crystal & space group & functional & polaron binding energy for electrons [meV] \\
\hline
Ca$_{4}$TeSe$_{2}$O & #74 & ML-r²SCAN+rVV10 and r²SCAN & 54 \\
Ba$_{3}$P$_{3}$N$_{7}$ & #13 & ML-r²SCAN & 172 \\
Ca$_{4}$GeO$_{6}$ & #167 & ML-r²SCAN+U & 144 \\
Ba2ZnO3 & Pnma & ML-r²SCAN+rVV10 and r²SCAN & 111 \\
CdSnO3 & P-4m2 & ML-r²SCAN & 57 \\
Sr2Ge2B4Sb2Te2O13 & P-1 & ML-r²SCAN & 131 \\
K$_{4}$Rb$_{2}$TaCo$_{8}$As & #107 & ML-r²SCAN & 39 \\
CaZn7Se8 & F-43m & ML-r²SCAN & 16 \\